All values below are estimates from a machine-learned model of what the named method would give, not calculations or measurements. Some random noise has been added.

The entry for the Ge-on-Si substitution with substitutional Hf as its nearest neighbour in silicon records the ML-HSE06 pair dissociation energy (energy needed to split the neutral pair into isolated neutral defects) as about 0.2 eV.
If you need the neutral-pair binding energy for a single Se atom replacing Si and C at a site normally held by Ge side by side in SiGe, ML-HSE06 gives 1.0 eV.
When a vacancy whose nearest neighbours include one C and three Mg in silicon is treated with ML-HSE06, the total binding energy (energy released on assembling the neutral cluster from isolated neutral defects) is 4.43 eV.
The neutral binding energy (referenced to the two isolated neutral defects, positive if pairing is favoured) that ML-HSE06 assigns to the La_Si substitutional defect next to the Ti_Si substitutional defect in silicon is 2.8 eV.
For reference, the ML-HSE06 binding energy for Cl at a site normally held by Si adjacent to the La-on-Si substitution in Si (Fd-3m) (remark: all defects neutral) is 3.5 eV.
This section concerns the first-neighbour pair formed by Au occupying one Ge site and a single F atom replacing Ge in Ge (Fd-3m), whose neutral complex binding energy in ML-HSE06 is 1.45 eV.
What does ML-HSE06 give for the attachment energy (one extra neutral interstitial joining a neutral cluster, positive if bound) of an interstitial Mn atom held at a monovacancy with one S substituted in its first shell in Ge (Fd-3m)? 3.7 eV.
With the ML-HSE06 functional, the binding energy (drop in energy from two distant neutral defects to one neutral pair) for the In_Si substitutional defect paired with a single Sr atom replacing Ge at nearest-neighbour distance in SiGe works out to 0.6 eV.
Evaluating the capture energy (drop in energy on adding one neutral interstitial to the neutral cluster) for the Ti_i defect added to a vacant site bordered by one N in substitutional positions in germanium with ML-HSE06 gives 4.51 eV.
ML-HSE06 predicts the incremental binding energy (separate cluster and interstitial minus the combined complex, all neutral) for the defect in Ge made by adding an extra Co atom between lattice sites to the vacancy-dopant cluster AlV to be 2.8 eV.
For reference, the ML-HSE06 binding energy (separated minus paired, all defects neutral) for the nearest-neighbour configuration of interstitial Ag and one Fe atom in an interstitial position in Ge (Fd-3m) is 1.1 eV.
Property: binding energy (cost of moving the two defects far apart, all species neutral); system: the nearest-neighbour pair of the Pd interstitial and the Cd_Si substitutional defect in silicon; ML-HSE06 value: 1.9 eV.
Estimated association energy (energy released on pairing, with all species neutral) for SiGe (F-43m) containing the Al_i defect and Pd at a site normally held by Ge as nearest neighbours (ML-HSE06): 2.6 eV.
This section concerns one Ag atom in an interstitial position trapped by the N4V cluster in germanium, whose attachment energy (one extra neutral interstitial joining a neutral cluster, positive if bound) in ML-HSE06 is 2.11 eV.
Within the ML-HSE06 approximation, the neutral complex binding energy for SiGe, ordered as zinc blende (the real alloy is random) with Ru at a site normally held by Si sitting right next to a single Cr atom replacing Ge takes the value 1.44 eV.
The ML-HSE06 prediction for the association energy (energy released on pairing, with all species neutral) of Li substituting for Ge and Ga occupying one Si site on neighbouring sites in SiGe (F-43m) is 0.51 eV.
Note on interstitial Co as a nearest neighbour of Ag occupying one Ge site in Ge (Fd-3m): defect binding energy (pair and separate parts all uncharged, positive means bound) with ML-HSE06 is about 1.39 eV.
